Estimates, from a fitted model

For each compound: ML-estimated lattice constant a [Å]; ML-estimated thermal conductivity [W/(m K)]; ML-estimated average atomic volume [Å^3]; ML-estimated Debye characteristic temperature [K]
I-4 InAsSe4 is 5.961, 1.25, 28, 162
Fm-3m Ni0.97Bi0.03O is 4.419, 18.1, 9.2, 564
Li3BiSe4 (I-42m, #121) is 6.45, 1.44, 24, 193
Sc3TcS8 (P2_13, #198) is 7.66, 3.08, 19.9, 352
YCAg3 (Pm-3m, #221) is 4.416, 7.3, 17.1, 261
HfMn6Si6 (P6/mmm, #191) is 5.284, 5.3, 12.6, 623
P63/mmc Li2Lu is 5.319, 25.0, 24, 200
Ti3S0.5Au0.5 (Pm-3n, #223) is 6.022, 6.1, 16.0, 375
Co6CuO8 (Fm-3m, #225) is 6.78, 6.9, 9.5, 457
NaCrSb2Se6 (P-31c, #163) is 7.61, 0.80, 25, 185
Li0.93Sc0.9Zr0.07O2 (I4_1/amd, #141) is 4.934, 5.4, 10.3, 674
Nb2P0.06As0.94C (P6_3/mmc, #194) is 3.294, 29.1, 14.0, 526
P63/mmc HoSeCl is 4.447, 2.87, 28, 200
Li7TaN4 (P-43n, #218) is 6.82, 3.83, 9.7, 594
P42/mnm FeBTeO6 is 4.878, 10.6, 10.6, 562
ScOs (Pm-3m, #221) is 3.140, 78, 16.5, 315